ML estimates for possibly hypothetical materials.

Compound; Symmetry; Method; Estimated VBM–CBM gap [eV]
MgSc₂ZnSe₅ (magnesium scandium zinc selenide); Pm; ML-r²SCAN+rVV10; 1.3